At the ML-r2SCAN level, amorphous aluminum silicon titanium oxynitride (Al0.58Si0.33Ti0.09O1.223N0.325) (remark: a learned potential made the glass) shows an estimated gap with tail states of 2.39 eV. At the ML-HSE06 level, amorphous Si0.64Se0.18S0.11As0.07 (remark: a learned potential made the glass) shows an estimated gap without tail states of 2.11 eV. According to ML-r2SCAN, amorphous S73Ti27 oxide (remark: a learned potential made the glass) has an estimated gap with tail states of 2.63 eV. According to ML-HSE06, amorphous silicon tantalum scandium oxynitride (Si0.92Ta0.05Sc0.03O1.462N0.365) (remark: a learned potential made the glass) has an estimated gap with tail states of 4.16 eV. According to ML-r2SCAN, amorphous gallium yttrium scandium oxynitride (Ga0.45Y0.45Sc0.1O1.036N0.309) (remark: a learned potential made the glass) has an estimated gap with tail states of 2.93 eV. According to ML-r2SCAN, amorphous Si47Mg38Y15 oxynitride with 20% N (remark: a learned potential made the glass) has an estimated gap with tail states of 3.54 eV. At the ML-r2SCAN+D3 level, amorphous S0.38As0.29Si0.15Ga0.14Se0.04 (remark: a learned potential made the glass) shows an estimated gap without tail states of 1.86 eV. At the ML-HSE06 level, amorphous S0.43Ge0.29Se0.22Ga0.06 (remark: a learned potential made the glass) shows an estimated gap without tail states of 2.56 eV. According to ML-HSE06, amorphous Mg0.53Al0.42Ti0.05O1.26 (remark: a learned potential made the glass) has an estimated gap with tail states of 4.68 eV. According to ML-r2SCAN, amorphous Al0.41Si0.34Ta0.25O1.92 (remark: a learned potential made the glass) has an estimated gap with tail states of 3.79 eV. According to ML-r2SCAN+D3, amorphous Ga19Sb10S63Se8 (remark: a learned potential made the glass) has an estimated gap without tail states of 1.46 eV. At the ML-r2SCAN level, amorphous Sc58Sb36Ti6 oxynitride with 23% N (remark: a learned potential made the glass) shows an estimated gap with tail states of 2.49 eV. According to ML-r2SCAN, amorphous silicon tantalum oxynitride (Si0.87Ta0.13O1.58N0.324) (remark: a learned potential made the glass) has an estimated gap with tail states of 2.74 eV. According to ML-r2SCAN, amorphous silicon aluminum titanium oxynitride (Si0.72Al0.21Ti0.07O1.09N0.537) (remark: a learned potential made the glass) has an estimated gap with tail states of 2.20 eV. At the ML-HSE06 level, amorphous Mg0.5Si0.33Ta0.17O1.58 (remark: a learned potential made the glass) shows an estimated gap with tail states of 5.26 eV. According to ML-r2SCAN, amorphous Ti0.61Si0.23Mg0.16O1.84 (remark: a learned potential made the glass) has an estimated gap with tail states of 2.93 eV.